Estimates for ideal, clean interfaces

Formula, Functional, Remark, Work of separation [J/m²]
AlB2-type ThNi₂(101̄1) covered by fcc Pb(100), ML-r²SCAN+rVV10, -, 1.8
tetragonal FePt(100) covered by hexagonal V₂AlC(0001), ML-r²SCAN+rVV10, -, 5.2
Fd-3m Ge(100) on Pbam PbZrO3(100), ML-r²SCAN+rVV10, -, 0.7
hexagonal BaAg₅(112̄1) covered by tetragonal Ir₃Si(001), ML-r²SCAN+rVV10, -, 2.9
orthorhombic Na₃AgO₂(001) covered by fcc Al(100), ML-r²SCAN+rVV10, this method failed a lab check: work of separation, 0.5
R-3 BaSnF6(01-12) on Cmc21 K2Se3(110), ML-r²SCAN+rVV10, -, 0.6
cubic BaF₂(110) covered by Mn5Si3-type Y₅Si₃(101̄0), ML-r²SCAN+rVV10, this method failed a lab check: work of separation, 1.1
Fddd TiSi2(010) on Cmcm ScGe(010), ML-r²SCAN+rVV10, -, 2.3
B2 TbMg(100) covered by tetragonal Hf₅Te₄(110), ML-r²SCAN+rVV10, -, 1.9
R-3m PtCoO2(01-12) on R-3m SrZrN2(10-14), ML-r²SCAN+rVV10, this method failed a lab check: work of separation, 1.4
orthorhombic KNbO₃(010) covered by tetragonal Zr₃Te(110), ML-r²SCAN+rVV10, this method failed a lab check: work of separation, 1.9
rhombohedral ZnTiO₃(0001) covered by orthorhombic SrCaGe(100), ML-r²SCAN+rVV10, -, 2.1
Mo(110) in contact with MoSi₂(001) (molybdenum disilicide structure), ML-r²SCAN+rVV10, "this method has passed no lab check, and failed one on pairs that react", 4.7
P-6m2 TaN(11-20) on Im-3m Ra(100), ML-r²SCAN+rVV10, -, 1.6
P63/mmc Ti2GaN(0001) on P6/mmm SrPd5(0001), ML-r²SCAN+rVV10, -, 5.4
orthorhombic NiGe(101) covered by tetragonal CuAu(110), ML-r²SCAN+rVV10, -, 2.7